compound	space group	system	method	frequency below which phonons contribute 50% of κL [cm-1]
Y3ScNi4F20	P-3m1	at 300 K	ML-DFT (r2SCAN)	56.2